Machine-learning estimates, not calculations

| Formula | Symmetry | Case | Functional | Result |
|---|---|---|---|---|
| wurtzite BeO | - | 1NN complex of the Mg-on-Be substitution with Mg occupying one Be site | ML-predicted HSE06 | energy lowering upon pairing, Mg_Be(0) + Mg_Be(0) → Mg_Be–Mg_Be(0) -0.07 eV |
| zircon-type HfSiO4 | I41/amd | interstitial vanadium diffusion, neutral | ML-predicted HSE06 | migration barrier 0.85 eV |
| monoclinic HfO2 | - | N_i defect adjacent to interstitial Mn | surrogate HSE06 | binding energy of the pair in charge state +5 -0.93 eV |
| zinc-blende GaP | - | Hf interstitial [+3] | ML-estimated HSE06 | migration barrier 1.72 eV |
| zinc-blende BAs | - | As_B-Cu_B complex | ML-estimated HSE06 | pair binding energy for a Fermi level at the valence band's top 0.49 eV |
| cubic Y2O3 | Ia-3 | Al on Y's site next to interstitial Na | ML-estimated HSE06 | Fermi-level-dependent binding energy at the conduction band's bottom 0.64 eV |
| diamond cubic Si | Fd-3m | nearest-neighbor pair of a nitrogen interstitial and a vacant silicon site | ML-HSE06 | binding energy (positive if they attract) (Fermi level at the conduction band's bottom) 2.32 eV |
| zinc-blende SiGe | F-43m | Se on Ge's site next to vanadium (V, which isn't a vacancy) on Si's site, an ordered alloy | ML-HSE | complex binding energy for neutral defects (positive = bound) 1.37 eV |